Rough figures, taken from calculations and perturbed at random

Crystal; Symmetry; System; Method; Result
β-Ga2O3; C2/m; Be on Ga's site next to Fe on Ga's site; approximate HSE06; pair binding energy (positive means attraction) for Fermi level at the host's own trapped hole's level -0.04 eV
monoclinic HfO2; P21/c; Ba on Hf's site next to C on O's site; approximate HSE06; pair binding energy (positive means attraction) for (Ba_Hf-C_O)^{4-} formed from Ba_Hf^{2-} + C_O^{2-} -1.71 eV